1. amorphous SiO2/HfO2 stack with an oxide layer whose cations are 75% promethium and 25% tantalum: ML-r2SCAN (remark: a learned potential made the glass; this method failed a lab check; the HfO2 is largely crystalline) threshold-voltage change (ΔVTH) -0.401 V
2. ML PtS2 contacted by Td-MoTe2: ML-r2SCAN+rVV10 with HSE06 band edges (remark: this method failed a lab check) φBn 0.71 eV
3. ML MoS2 contacted by Ti2CCl2: ML-r2SCAN+rVV10 unrelaxed separation energy per unit area 0.30 J m-2
4. TiMoN (0 0 1) surface [P4/nmm]: ML-r2SCAN adsorption energy E_ads of H at the r2SCAN level 0.40 eV
5. NiInF3 (0 1 0) surface [P-1], from the bulk band edges: ML-r2SCAN+U+rVV10 VBM depth below vacuum 4.81 eV
6. CdP4O11 [P-1], Cd vacancy (VCd), at the defect's most favorable μ limit: ML-r2SCAN with HSE06 band edges (remark: further charges may be stable) formation energy for EF in the middle of the band gap 1.11 eV
7. BeAl2GeN4 (1 0 2) surface [I-42m]: ML-r2SCAN VBM depth below vacuum 5.50 eV
8. glassy ZrO2–Al2O3 (83.7 mol% ZrO2, 16.3 mol% Al2O3): ML-r2SCAN+rVV10 (remark: a learned potential made the glass) volumetric mass density 4.99 g/cc